| compound | space group | theory | predicted energy gap including spin-orbit interaction [eV] |
|---|---|---|---|
| KNbP2O8 | C2/c, no. 15 | ML-HSE06 | 4.48 |
| BeCdTe2 | Pna2_1, no. 33 | ML-GW (G₀W₀@r2SCAN) | 2.85 |